Rough figures, taken from calculations and perturbed at random

SiC (P63mc), vanadium migration by the interstitial mechanism, 4H, charge 0, unpaired electrons: 1; approximate r²SCAN (remark: The lowest form's or the saddle's largest moves, in the smaller cell and then in HSE06, add up to over 0.8 Å, so HSE06's value is less sure); migration energy for two-dimensional diffusion in the (0 0 1) plane 3.15 eV
Sc2O3 (Ia-3), Pt migration by the interstitial mechanism, bixbyite, charge +2; approximate r²SCAN; E_mig for 3D diffusion 1.63 eV